Properties predicted by machine learning for real and hypothetical materials (not calculations).

Calculations on half-Heusler TaRuSb (110) with a TiO2 (100) (P42/mnm) overlayer with ML-r²SCAN+rVV10 (remark: this method failed a lab check) yield an interface separation energy of 1.55 J/m^2.